ML estimates for materials that may not exist (not calculations).

We ran ML-r2SCAN+U on Bi2Fe2O5 (bismuth iron oxide) (space group No. 33) and found that its stiffness coefficient c66 is 29.1 GPa.
When intermetallic Ta11V22Sn3 (space group No. 31) is calculated with ML-r²SCAN, the stiffness coefficient c66 is 61.6 GPa.
We ran ML-r²SCAN on Rh9Te16 (rhodium telluride) (space group No. 10) and found that its stiffness coefficient c66 is 34.3 GPa.
We ran ML-r²SCAN on AgSiAs (space group C2) and found that its stiffness coefficient c66 is 21.4 GPa.
We ran ML-r²SCAN on intermetallic SrYGa (space group No. 62) and found that its stiffness coefficient c66 is 27.5 GPa.
We ran ML-r²SCAN on intermetallic Ga4SnBi (space group No. 216) and found that its stiffness coefficient c66 is 5.9 GPa.
We ran ML-r²SCAN on Na3AuIn3O8 (sodium gold indium oxide) (space group No. 2) and found that its stiffness coefficient c66 is 51.6 GPa.
We ran ML-r²SCAN on Nb2Cd2GaAs (niobium cadmium gallium arsenide) (space group No. 122) and found that its stiffness coefficient c66 is 54.8 GPa.
We ran ML-r²SCAN on HgCuSn2As4 (mercury copper tin arsenide) (space group No. 82) and found that its stiffness coefficient c66 is 30.4 GPa.
When Mn2Co3As (manganese cobalt arsenide) (space group No. 65) is calculated with ML-r²SCAN, the stiffness coefficient c66 is 67.1 GPa.
We ran ML-r²SCAN on Sr2Re3B6 (strontium rhenium boride) (space group No. 15) and found that its stiffness coefficient c66 is 90.4 GPa.
We ran ML-r2SCAN and HSE06 on GaRuSbS6 (space group No. 102) and found that its stiffness coefficient c66 is 84.2 GPa.
We ran ML-r²SCAN on Pd2MnS2 (palladium manganese sulfide) (space group No. 72) and found that its stiffness coefficient c66 is 28.0 GPa.
When LaPd2Ti4Si (lanthanum palladium titanium silicide) (space group No. 129) is calculated with ML-r²SCAN, the stiffness coefficient c66 is 50.3 GPa.
We ran ML-r²SCAN on Ni2IrCu (space group P4/mmm) and found that its stiffness coefficient c66 is 94.7 GPa.
We ran ML-r²SCAN on Zr4AsPIr (space group No. 62) and found that its stiffness coefficient c66 is 90.8 GPa.